# Properties predicted by machine learning (not first-principles results)

We ran ML-r2SCAN+rVV10 on bilayer As2S2Se (remark: this method failed a lab check) and found that its work of separation is 0.30 J/m2.

When a stack of two AsAgP2Se6 monolayers is calculated with ML-r2SCAN+rVV10 (remark: this method failed a lab check), the work of separation is 0.27 J/m2.

When bilayer NaB(OH)4 is calculated with ML-r2SCAN+rVV10 (remark: this method failed a lab check), the work of separation is 0.56 J/m2.

We ran ML-r2SCAN+rVV10 on a stack of two Al2Te3 monolayers (remark: this method failed a lab check) and found that its work of separation is 0.22 J/m2.

We ran ML-r2SCAN+rVV10 on bilayer AlSe (remark: this method failed a lab check) and found that its work of separation is 0.22 J/m2.

When bilayer VPS3 is calculated with ML-r2SCAN+rVV10 (remark: this method failed a lab check), the work of separation is 0.26 J/m2.

When bilayer Ti2Se is calculated with ML-r2SCAN+rVV10 (remark: this method failed a lab check), the work of separation is 0.48 J/m2.

When bilayer AgCN2H3 is calculated with ML-r2SCAN+rVV10 (remark: this method failed a lab check), the work of separation is 0.36 J/m2.

When bilayer HfSe3 is calculated with ML-r2SCAN+rVV10 (remark: this method failed a lab check), the work of separation is 0.34 J/m2.

We ran ML-r2SCAN+rVV10 on bilayer GaSiSe3 (remark: this method failed a lab check) and found that its work of separation is 0.26 J/m2.

When a stack of two PI3 monolayers is calculated with ML-r2SCAN+rVV10 (remark: this method failed a lab check), the work of separation is 0.20 J/m2.

When bilayer Bi2Se3 is calculated with ML-r2SCAN+rVV10 (remark: this method failed a lab check), the work of separation is 0.29 J/m2.